# Approximate values from a learned model for materials that may not exist (not calculations)

compound; space group; functional; predicted energy gap [eV]
LaSc₃Br₈Cl₄; P3̄; ML-hybrid DFT (HSE06); 4.22